A fitted model's guesses for known or invented materials (not simulated directly):

NiTmGe2 [Cmcm, No. 63]; ML-r²SCAN; C_abs/V of a small sphere in water (700–1350 nm): 6.74 μm²/μm³
TaCo6Zn5 [Cmmm]; ML-r²SCAN; C_abs/V of a small sphere in water (700–1350 nm): 4.46 μm²/μm³
Ru2Ni9TaZr2Gd5 [P4/mmm, No. 123]; ML-r²SCAN; C_abs/V of a small sphere in water (700–1350 nm): 5.35 μm²/μm³
Au4Cu2Ca [I4/mmm, No. 139]; ML-r²SCAN; C_abs/V of a small sphere in water (700–1350 nm): 4.11 μm²/μm³